ML estimates for possibly hypothetical materials (not simulated directly)

CaPb3/diamond(111) interface | ML-r²SCAN with HSE06 band edges (remark: this method failed a lab check) | n-type SBH 4.1 eV
La4Rh3/AlN(000-1) interface | ML-r²SCAN with HSE06 band edges (remark: this method failed a lab check) | n-type SBH 2.8 eV